Estimates, from a fitted model

For each compound: ML-estimated E_g [eV]; ML-estimated room-temperature thermal conductivity [W/(cm K)]
Rb6Ge3PdCl20 2.2, 0.0070
P0.5GaSb0.5 1.5, 0.111
Rb3Y2P3S12 3.1, 0.0108
CoCuClO4 2.7, 0.0219
KTbS3O8 4.9, 0.0200
SrLi2Be7Sb6 0.57, 0.051
PdSe1.5S0.5 0.62, 0.098
Cs2LiBiCl6 (#225) 3.5, 0.00396
K2VCu0.5Li0.5S4 1.8, 0.0115
K3NdAs2Se8 1.7, 0.0065
Na3Zn(LaO2)5 4.5, 0.0157
Y3Ta0.15Sb0.85O7 4.7, 0.0175
In0.52Sn0.48Se 0.9, 0.0247
H0.5Br1.5 (#194) 2.5, 0.0088
O3As 4.0, 0.129
Ag3SI0.58Br0.42 1.0, 0.00238
K1.6Ta0.4Re3S6 0.9, 0.0179
Zn1.25Cd1.75P2 0.9, 0.0216
Li3Ga3SiSe8 3.0, 0.0171
Co0.9Ni0.1V2O6 1.4, 0.0301
CsTbTiO4 4.2, 0.0141
EuMn3P4O12 3.6, 0.0271
KY5PbO9 3.9, 0.0182
VCuN2 0.8, 0.124
Tl2Ga2SnSe6 1.8, 0.00497
Gd1.95Eu0.05O3 5.4, 0.0409
Zn1.1Fe1.5In0.3Si0.1O4 2.1, 0.0494
Cs2RbSbBr6 2.5, 0.00302
Li2CdGeSe4 2.2, 0.0206
CeNa2P2Se7 1.8, 0.0095
Ti0.56Zr0.14Mg0.003Pd0.297PbO3 2.3, 0.0136
Si4P3.9Sb0.1Ni 1.3, 0.073